Machine-learning estimates, not calculations

monoclinic HfO2 in P21/c, Na on Hf's site next to interstitial O by ML-estimated HSE06 → reaction energy gain for Na_Hf(-3) + O_i(0) → Na_Hf–O_i(-3) 0.77 eV
4H-SiC, single Ga atom replacing Si and the Ge-on-C substitution on neighbouring sites by ML-HSE06 → complex binding energy with E_F at the valence band's top 0.86 eV